Machine-learning estimates, not calculations

Compound & Functional & Remark & Work of separation W$_{sep}$ [J m⁻²] \\
\hline
Ir(100)/Ag$_2$SiO$_3$(010) & ML-estimated r2SCAN+rVV10 & this method failed a lab check: work of separation & 2.29 \\
NbGa$_3$(001)/Sn(110) & ML-estimated r2SCAN+rVV10 & - & 1.87 \\
cubic CdS(110)/Zn$_2$SnO$_4$(001) [spinel (100)] & ML-estimated r2SCAN+rVV10 & - & 1.15 \\
Zn(0001)/Ti$_3$AlN(110) & ML-estimated r2SCAN+rVV10 & - & 3.23 \\
TiN(001)–MnP-type NiSi(111) interface & ML-estimated r2SCAN+rVV10 & this method has passed no lab check, and failed one on pairs that react & 1.99 \\
SrO$_2$(001)/Sr$_4$As$_2$O(001) & ML-estimated r2SCAN+rVV10 & - & 0.64 \\
Yb(100)/Co$_2$MnSi(110) & ML-estimated r2SCAN+rVV10 & - & 2.62 \\
Ti$_2$C(111)/hexagonal Si$_3$N$_4$(10-10) & ML-estimated r2SCAN+rVV10 & this method failed a lab check: work of separation & 4.4 \\
Fm-3m Pb(111) on Pnma Pt2Ge3(100) & ML-estimated r2SCAN+rVV10 & - & 1.99 \\
Pt$_2$Te$_3$(0001)/PrCd(100) & ML-estimated r2SCAN+rVV10 & - & 1.77 \\
TiAl(001)/Cr$_3$C(011) & ML-estimated r2SCAN+rVV10 & - & 5.28 \\
NaHF$_2$(11-20)/AgInSe$_2$(101) & ML-estimated r2SCAN+rVV10 & - & 0.51 \\
Nb$_4$N$_5$(100)/SrAu$_2$O$_4$(112) & ML-estimated r2SCAN+rVV10 & this method failed a lab check: work of separation & 4.35 \\
C2/m NbSb2(10-1) on Pm-3m FeRh(110) & ML-estimated r2SCAN+rVV10 & - & 2.21 \\
Fm-3m NbC(100) on I4/mcm Mo5Ge3(100) & ML-estimated r2SCAN+rVV10 & - & 1.78 \\
Pmmn Cu3Sn(001) on P4/mbm Nb3B2(111) & ML-estimated r2SCAN+rVV10 & - & 3.5 \\